Q: What does ML-DFT-r2SCAN give for Hf3TaN2 (P-3m1)?
A: The free-carrier plasma frequency is 3.77 eV.

Task: estimate the ML-DFT-r2SCAN result for a dilute Sb impurity in Au (P6_3/mmc).
Answer: E_sol relative to the pure solute element 0.56 eV

Task: estimate the ML-DFT-r2SCAN result for LaPt2Si (Cmcm).
Answer: room-temperature resistivity 44.7 μΩ-cm

Q: What does ML-r²SCAN+rVV10 with HSE06 band edges give for RbTbS2 (10-14) (R-3m) on top of PbS (100) (Fm-3m) (remark: 4f levels left out)?
A: The barrier height for holes going from RbTbS2 to PbS is -1.33 eV.

Q: What does ML-r²SCAN+rVV10 with HSE06 band edges give for Pm-3m SrTiO3(100) on P63mc ZnS(10-10) [4H polytype]?
A: The barrier height for holes going from SrTiO3 to ZnS is -1.05 eV.

Q: What does ML-r²SCAN+rVV10 give for amorphous Se31Ga17Ge6S46 (remark: a learned potential made the glass)?
A: The modulus of elasticity is 20.0 GPa.

Q: What does ML-r²SCAN+rVV10 give for Ga2GeCl8 (C2/m)?
A: The electron effective mass is 1.03 m_e.

Task: estimate the ML-r²SCAN+rVV10 result for Ta (110) on Ta-terminated tungsten carbide-type TaN (0001) (remark: this method failed a lab check).
Answer: ideal work of separation (W_sep) 5.82 J m-2

Task: estimate the ML-DFT-r2SCAN result for LiTa4Ag3WO15 (P-1).
Answer: hole mass 5.1 m_e

Task: estimate the ML-DFT-r2SCAN result for Cd6Zn(SH)S6Cl (Pmn21).
Answer: bulk modulus K 43.2 GPa

Q: What does ML-r²SCAN+rVV10 with HSE06 band edges give for SrO (100) (Fm-3m) on top of LiNbO2 (0001) (P6_3/mmc)?
A: The barrier height for holes going from SrO to LiNbO2 is -2.68 eV.

Task: estimate the ML-r²SCAN with HSE06 band edges result for a native K interstitial (K_i) in KPrO2 (P2_1/c) (at the defect's most favorable μ limit) (remark: further charges may be stable).
Answer: ΔHf (EF = E_VBM + Eg/2) 0.69 eV

Q: What does ML-DFT-r2SCAN give for Ba3Ta6Ti4AgSn3 (C2/m)?
A: The room-temperature resistivity is 130 μΩ-cm.

Q: What does ML-r²SCAN with HSE06 band edges give for Sn-site Al (AlSn) in ordered Sn0.5Ge0.5O2 (Cmmm) (at the defect's most favorable μ limit) (remark: further charges may be stable)?
A: The ΔHf (EF = E_VBM + Eg/2) is 0.95 eV.

Q: What does ML-r²SCAN with hybrid band edges give for amorphous Y0.6Lu0.4O1.5 on monolayer WSe2 (remark: a learned potential made the glass; this method failed a lab check)?
A: The electron injection barrier is 2.68 eV.

Q: What does ML-r²SCAN+U give for TlPb2Mg2V3O12 (I4_1/acd)?
A: The formation enthalpy is -2.28 eV/atom.